Machine-learning estimates, not calculations

compound, space group, case, functional, remark, result
Si-I, -, Nb in place of one Si atom paired with a Cl interstitial, estimated HSE06, shallow levels aren't counted, ε(+1/0) − E_V 0.75 eV
SnO2, P42/mnm, "carbon hopping via vacancies, rutile, on O's site, paired with a vacancy of O, charge -2", ML-predicted r2SCAN, -, diffusion barrier 3.04 eV